Output of a DFT surrogate for materials that may not exist (not calculations):

Calculations on the SrZrO3–SrSnxTi1−xO3 (x = 0.25) heterointerface, coherently strained to (001)-oriented CaHfO3 with an ML model of a dielectric-dependent hybrid+SOC (remark: this method failed a lab check) yield a hole barrier from the first layer into the second of -0.54 eV. Calculations on K0.5Na0.5NbO3/LaGaO3 on YGaO3(001) with an ML model of a dielectric-dependent hybrid+SOC (remark: this method failed a lab check) yield a hole barrier from the first layer into the second of 0.08 eV. Calculations on the PbHfO3–LaAlxSc1−xO3 (x = 0.25) heterointerface, coherently strained to (001)-oriented PrScO3 with an ML model of a dielectric-dependent hybrid+SOC (remark: this method failed a lab check) yield a hole barrier from the first layer into the second of 0.82 eV. With an ML model of a dielectric-dependent hybrid+SOC, we obtain for CaSnO3/La0.5Y0.5ScO3 on SrTiO3(001) (remark: this method failed a lab check) a hole barrier from the first layer into the second of -0.94 eV. Calculations on LaAlO3/AgTaO3 on SrHf0.25Ti0.75O3(001) with an ML model of a dielectric-dependent hybrid+SOC (remark: this method failed a lab check) yield a hole barrier from the first layer into the second of -0.56 eV. Calculations on the LaAlxIn1−xO3 (x = 0.5)–BaxSr1−xHfO3 (x = 0.5) heterointerface, coherently strained to (001)-oriented KTa0.25Nb0.75O3 with an ML model of a dielectric-dependent hybrid+SOC (remark: this method failed a lab check) yield a hole barrier from the first layer into the second of 0.36 eV. With an ML model of a dielectric-dependent hybrid+SOC, we obtain for Sr0.5Pb0.5SnO3/BaTiO3 on PbZr0.75Sn0.25O3(001) (remark: this method failed a lab check) a hole barrier from the first layer into the second of 0.06 eV. Calculations on the KxNa1−xSbO3 (x = 0.5)–SrTixGe1−xO3 (x = 0.75) heterointerface, coherently strained to (001)-oriented NaTa0.25Nb0.75O3 with an ML model of a dielectric-dependent hybrid+SOC (remark: this method failed a lab check) yield a hole barrier from the first layer into the second of -0.99 eV. With an ML model of a dielectric-dependent hybrid+SOC, we obtain for the PbTiO3–Sr0.5Pb0.5Hf0.5Ti0.5O3 heterointerface, coherently strained to (001)-oriented SrHfO3 (remark: this method failed a lab check) a hole barrier from the first layer into the second of 0.27 eV. Calculations on NaNbO3/AgTaO3 on LaScO3(001) with an ML model of a dielectric-dependent hybrid+SOC (remark: this method failed a lab check) yield a hole barrier from the first layer into the second of -0.33 eV. Calculations on β-AlIn0.25Ga0.75O3/β-Al1.25In0.5Ga0.25O3 on β-AlIn0.25Ga0.75O3(010) with an ML model of a dielectric-dependent hybrid+SOC (remark: this method failed a lab check) yield a hole barrier from the first layer into the second of 0.06 eV. Calculations on the PbHfxTi1−xO3 (x = 0.25)–NaTaO3 heterointerface, coherently strained to (001)-oriented PrScO3 with an ML model of a dielectric-dependent hybrid+SOC (remark: this method failed a lab check) yield a hole barrier from the first layer into the second of 1.00 eV.